{"formula": "Ag3NbS2Te2", "sg": "No. 35", "case": "substitutional titanium on the niobium site (Ti_Nb)", "xc": "ML-HSE", "remark": "further charges may be stable", "(0/-1) charge transition level above the VBM [eV]": 0.12}
{"formula": "KLiSe", "sg": "No. 129", "case": "(001) slab", "xc": "ML-r²SCAN", "ionization energy [eV]": 2.93}